Neural-network predictions for possibly hypothetical materials:

compound; space group; method; bulk modulus [GPa]
SrPd6Pt6; Immm, no. 71; ML-DFT-r2SCAN; 180
Sr2V4Te3O18; C2/c, no. 15; ML-DFT-r2SCAN; 41.2
MoCu3Si2; P-4m2, no. 115; ML-DFT-r2SCAN; 179
TaP; Cmcm, no. 63; ML-DFT-r2SCAN; 206